Estimates, from a fitted model

compound | ML-estimated volume per atom [Å³]
AsHMnO₃ 12.70
calcium hafnium nitride Ca₄HfN₄ 16.73
H₄ILiNO₃P 13.05
Na3GdSi2O7 13.40
C₆H₄Cl₅W₂Se₄ 18.89
BBr₃Gd₄O₂ (P2₁/m) 21.9
potassium nickel hydride K₃NiH₅ (P4/mbm) 16.67
intermetallic DyMn₄Ga₈ 15.67